| crystal | symmetry | case | functional | remark | result |
|---|---|---|---|---|---|
| Ga₀.₅Al₀.₅As–germanium heterointerface (substrate: Si₀.₅Ge₀.₅(110)) | - | - | ML-HSE06 + SOC | this method failed a lab check | electron barrier from the first layer into the second -0.16 eV |
| amorphous (SiO₂)₀.₆₂₆(ZrO₂)₀.₂₅₇(Y₂O₃)₀.₁₁₇ | - | - | ML-r2SCAN+rVV10 | a learned potential made the glass | formation energy -3.30 eV/atom |
| orthorhombic LaTa₃O₉ | Pnma | substitutional H on the O site, in the growth that favours it most | ML-r2SCAN with HSE06 band edges | further charges may be stable | formation energy with Fermi level in mid gap -0.70 eV |
| amorphous In₃₈Li₁₄Se₄₈ (at.%) | - | - | ML-r2SCAN+rVV10 | a learned potential made the glass | formation energy -0.66 eV/atom |
| amorphous Ge17Ga4Se79 | - | - | ML-r2SCAN+rVV10 | a learned potential made the glass | density 4.22 g/cm³ |
| amorphous (SiO₂)₀.₅₇(CaO)₀.₂₆(ZrO₂)₀.₁₄(TiO₂)₀.₀₃ | - | - | ML-r2SCAN+rVV10 | a learned potential made the glass | density 3.01 g/cm³ |
| Rb2(N3)I | P4/mbm | - | ML-r2SCAN and r2SCAN+rVV10 | - | electronic permittivity 2.77 |
| 1L-WS₂ in contact with iridium oxide (110) | - | - | ML-r2SCAN+rVV10 | - | unrelaxed work of separation 0.55 J/m² |